Output of a DFT surrogate for real and hypothetical materials (not simulated directly)

- Lu3Sc2Ga3O12 garnet(110) surface, from the bulk band edges: ML-HSE06 ionization potential 7.4 eV
- CaZn10Al2 (space group #69): ML-r2SCAN bulk modulus 81 GPa
- cupric metaphosphate (space group #72): ML-HSE06 estimated band gap 4.4 eV
- face-centered cubic Ag(100)/rhombohedral CaCO3(10-11) interface: ML-r2SCAN+rVV10 with HSE06 band edges (remark: this method failed a lab check) electron barrier 3.6 eV
- VGeS(PS4)2 (space group #130), one germanium and one vanadium atom with their lattice sites swapped, charge: 0: ML-r2SCAN+U energy to exchange two nearby atoms 1.8 eV
- R-3m TlBiTe2(10-14) on Cmc21 Ag5SbS4(010): ML-r2SCAN+rVV10 with HSE06 band edges valence offset (film less substrate) 0.8 eV
- glassy GaAsTe (atomic ratio Ga:As:Te = 73:23:4): ML-r2SCAN+D3 (remark: a learned potential made the glass) formation energy -0.4 eV/atom
- CoNbF6 (space group #2): ML-HSE06 estimated band gap 2.2 eV
- Nb3Co3Se7S2(210) surface (space group #128): ML-r2SCAN work function 5.2 eV
- AlAs0.3125Sb0.6875/In0.375Al0.5625Ga0.0625As on AlAs0.6875Sb0.3125(001): ML-HSE06 with spin–orbit coupling (remark: this method failed a lab check) electron barrier from the first layer into the second -0.2 eV
- Ce3Ga2Si8Ru6Pt4 (space group P63/mmc): ML-r2SCAN bulk modulus 176 GPa
- glassy Hf–Y–Si–O–N (17.8 at.% Hf, 10.4 at.% Y, 8.9 at.% Si, 50.3 at.% O and 12.6 at.% N): ML-r2SCAN (remark: a learned potential made the glass) static dielectric constant 17
- AlN(10-10) contacted by Ni2Si: ML-r2SCAN interface energy 2.4 J/m²
- glassy GeTeSeS (atomic ratio Ge:Te:Se:S = 33:31:26:10): ML-r2SCAN (remark: a learned potential made the glass) static dielectric constant 15
- Ga2AsP(110) contacted by ZrGe: ML-r2SCAN interface energy 0.5 J/m²
- Sc8Pa3In3As4S18(1-10) surface (space group #2): ML-r2SCAN+rVV10 surface energy 0.7 J/m²
- Sr4LaSc3I4O8 (space group #63): ML-GW (G₀W₀@r2SCAN) estimated band gap 5.4 eV
- YHfP2(121) surface (space group #59): ML-r2SCAN work function 3.5 eV
- PbTaF7 (space group #11): ML-r2SCAN (remark: without LO-TO splitting) top optical phonon 670 cm⁻¹
- YZrNbO6 (space group #14): ML-r2SCAN shear modulus 76 GPa
- Sn2(CN2)3 (space group R3c), (02-21) surface: ML-r2SCAN+rVV10 ionization potential 5.8 eV
- SrMg4Ti3Pt5 (space group P31m): ML-r2SCAN+rVV10 shear modulus 38 GPa
- AcCl3 (space group P63/m), Sr on Ac's site, in the growth that favours it most: ML-r2SCAN+rVV10 with HSE06 band edges (remark: further charges may be stable) formation energy with Fermi level in mid gap -0.2 eV
- LiNbO3 (space group R3c), Ba on Li's site: ML-r2SCAN with HSE06 band edges (remark: further charges may be stable) transition level above valence band (+1/0) 4.5 eV